Approximate values from a learned model for known or invented materials

[ML-r²SCAN] La3Nd3Sb2O14 (C2/c): shear elastic modulus = 74 GPa
[ML-r²SCAN] Al2MoNbP2 (Pmma): shear elastic modulus = 103 GPa
[ML-r²SCAN] Ga4PdRuSc2 (Amm2): shear elastic modulus = 39 GPa
[ML-GGA-PBEsol] LiSr2Se2O9H (P1): shear elastic modulus = 22 GPa
[ML-r²SCAN] Rb3B6H12Se4Br (P63mc): shear elastic modulus = 8 GPa
[ML-r²SCAN] Pd7Zn11Si2 (P4/mmm): shear elastic modulus = 40 GPa
[ML-r²SCAN] In7Al2La14N31 (Cmc21): shear elastic modulus = 55 GPa
[ML-r²SCAN] Mg15Ge (P-6m2): shear elastic modulus = 20 GPa
[ML-r²SCAN] AlPrC2 (Amm2): shear elastic modulus = 86 GPa
[ML-r²SCAN] CoTaAs (I4/mmm): shear elastic modulus = 93 GPa
[ML-r²SCAN] cesium hexafluorozirconate (Cs2ZrF6) (Fm-3m): shear elastic modulus = 7 GPa
[ML-r²SCAN] MgCuAl2 (P4/mmm): shear elastic modulus = 39 GPa
[ML-r²SCAN] NiMg2Sc (Cmcm): shear elastic modulus = 27 GPa
[ML-r2SCAN+rVV10] ZnTi8O10 (I41md): shear elastic modulus = 109 GPa
[ML-r2SCAN+U] barium iron tantalate (Ba2FeTaO6) (Fm-3m): shear elastic modulus = 98 GPa
[ML-r2SCAN+rVV10] RhV3Ta2 (I-4): shear elastic modulus = 87 GPa